Cs₂KLaF₆(104̄) surface (No. 14), from the bulk band edges | ML-HSE06 | ionization potential 8.44 eV
1:2 ordered perovskite Ba₃MgTa₂O₉(101̄3) surface, from the bulk band edges | ML-HSE06 | ionization potential 6.59 eV
LiAl3N2O2F12 (R-3m), (0001) surface, from the bulk band edges | ML-r²SCAN+rVV10 | ionization potential 8.58 eV
AlBO₃(011̄2) surface (No. 167), from the bulk band edges | ML-r2SCAN | ionization potential 8.88 eV